# Neural-network predictions for real and hypothetical materials (not simulated directly)

compound; symmetry; system; functional; remark; result
largely disordered TiZr/a-Al2O3 interface; -; -; ML-DFT (r2SCAN); "a learned potential made the glass; this method failed a lab check"; effective work function 3.6 eV
Ba24Bi15O60(NO4); R3m; -; ML-DFT (r2SCAN); -; bulk modulus B 65 GPa
melt-quenched amorphous As57Se38Te5; -; -; an ML model of a learned potential; -; dens. 4.4 g/cm^3
Co2SGe(12-30); P6_3/m; -; ML-DFT (r2SCAN); -; vacuum work function 4.8 eV
BiGaO3; Pnma; -; ML-hybrid DFT (HSE06); -; predicted bandgap 3.7 eV
LaNbN2; Pnma; -; ML-DFT (r2SCAN); -; shear modulus μ 108 GPa
Ni5P6TeO24; R3; temperature: 300; ML-DFT (r2SCAN); -; average LTC at 300 K excluding isotope scattering, from r2SCAN Boltzmann transport calculations 2.4 W/m-K
AgPtCu; P3m1; -; ML-hybrid DFT (HSE06); -; predicted bandgap 0.0 eV
HoRh5Mg2; I4/mmm; -; ML-DFT (r2SCAN); -; bulk modulus B 152 GPa
In2Te3; I4_1md; substitutional F impurity at the Te site, growth conditions most conducive to defect formation; ML-r²SCAN+rVV10 with HSE06 band edges; further charges may be stable; formation energy for EF in the middle of the band gap 1.4 eV
Ni3Cu/a-HfO2 interface; -; -; ML-DFT (r2SCAN); "a learned potential made the glass; this method failed a lab check"; effective work function 4.2 eV
CuPd(110) on RhSi(001) (FeSi structure); -; -; ML-r²SCAN+rVV10; this method failed a lab check; interface separation energy 3.3 J m-2